Neural-network predictions (not simulated directly):

Within ML-r²SCAN, crystalline Ta3V on amorphous ZrO2 (remark: a learned potential made the glass; this method failed a lab check) is found to have a WF_eff of 3.68 eV.
Br1 I4 K1 Sn2 in I4/mcm was studied in ML-r²SCAN, where its static dielectric constant ε0 equals 37.8.
amorphous silicon yttrium magnesium titanium oxide (Y/(Si+Y+Mg+Ti) = 0.28, Mg/(Si+Y+Mg+Ti) = 0.22, Ti/(Si+Y+Mg+Ti) = 0.08) was studied in an ML model of a learned potential, where its volumetric mass density equals 3.47 g/cc.
Within ML-r²SCAN, Bi1 Hf2 Zr1(130) surface in Cmcm is found to have an E_vac − EF of 3.77 eV.